The following values are all machine-learning estimates of the named functional's results, rather than calculations or measurements. Some random noise has been added.

In the case of a single Mg atom replacing Ge at the boundary between Ge(110) and a film of WSi2 (MoSi2 type) (remark: an idealized interface), the minimum segregation energy (interface minus semiconductor interior, at the most favourable site) from ML-predicted r2SCAN is -1.86 eV.
Question: For an extra Ti atom between lattice sites as a nearest neighbour of Nb substituting for Si in SiC (P63mc), what is the association energy (energy released on pairing, with all species neutral) in ML-predicted HSE06? Answer: 1.4 eV.
The entry for the 1NN complex of the V_O defect with an extra Zr atom between lattice sites in rhombohedral LaAlO3 (remark: all defects neutral) records the ML-predicted HSE06 pairwise binding energy as about 2.3 eV.
Going by ML-predicted HSE06, the binding energy (cost of moving the two defects far apart, all species neutral) for SiGe (F-43m) containing one Fe atom in place of a host Ge atom and a single Pt atom replacing Ge as nearest neighbours should be 0.61 eV.
We report the ML-predicted HSE06 total vacancy-dopant binding energy for a monovacancy with two Te and one S substituted in its first shell in Si (Fd-3m) (remark: all defects neutral) as about 8.59 eV.
ML-predicted HSE06 predicts the binding energy (energy released when two neutral defects form a neutral pair) for a pair of adjacent defects in MgO comprising an interstitial Al atom and Be substituting for Mg to be about 4.0 eV.
In the case of Mo at an interstitial site and substitutional As on the Sn site side by side in SnO, the neutral-pair binding energy (positive when the pair is more stable than its separate neutral parts) from ML-predicted HSE06 is 2.4 eV.
System: Si with the Mo-on-Si substitution sitting right next to Y on the Si sublattice (remark: all defects neutral); functional: ML-predicted HSE06; pair binding energy: 2.5 eV.
For reference, the ML-predicted r2SCAN segregation energy (energy change on moving the dopant from inside the semiconductor to its most stable interface site) for an interstitial Mo atom at the interface between amorphous Tb2O3 and Si(001) (remark: an idealized interface; a learned potential made the glass) is -0.82 eV.
[ML-predicted HSE06] The complex binding energy (sum of the two neutral formation energies minus that of the neutral pair) for the 1NN complex of one Zr atom adsorbed on the sheet with one N atom in place of a host Se atom in monolayer WSe2 is about 2.98 eV.
Estimated segregation energy (final minus initial energy as the dopant leaves the semiconductor interior for the best interface site) for the B interstitial sitting between the PtSi (MnP type) film and the SiGe(110) surface (remark: an idealized interface) (ML-predicted r2SCAN): -3.1 eV.
The ML-predicted r2SCAN work of adhesion (energy per area to part the interface into relaxed surfaces, leaving the impurity where the energy is lower) for the Al(001)/Al2O3(0001) (corundum structure) junction incorporating Al at a dose of 6.1e14 cm^-2 (remark: not checked against measurements) is 1.2 J/m².
This section concerns a defect pair in rutile GeO2 with Ni at an interstitial site next to substitutional Bi on the O site, whose pair dissociation energy (energy needed to split the neutral pair into isolated neutral defects) in ML-predicted HSE06 is 2.02 eV.
ML-predicted HSE06 puts the complex binding energy (sum of the two neutral formation energies minus that of the neutral pair) for the Au_i defect and Bi on the Sn sublattice in adjacent positions in the SnO2 lattice at about 1.7 eV.
For substitutional Sb on the Ge site in the interfacial region of Cr3Ge/Ge(111) (remark: an idealized interface), the interfacial dopant segregation energy expected from ML-predicted r2SCAN is -1.15 eV.
In the case of substitutional Al on the Ge site at the interface that Ge(001) forms with TiSi2 (C54) (remark: an idealized interface), the dopant segregation energy from ML-predicted r2SCAN is -0.7 eV.
Here the minimum segregation energy (interface minus semiconductor interior, at the most favourable site) for an extra O atom between lattice sites at the interface that SiGe(110) forms with ZrSi2 (C49) (remark: an idealized interface) is given by ML-predicted r2SCAN as about -1.4 eV.
For the 1NN complex of the Ni-on-Ge substitution with interstitial Cr in SiGe, we find the ML-predicted HSE06 binding energy (drop in energy from two distant neutral defects to one neutral pair) to be 1.8 eV.
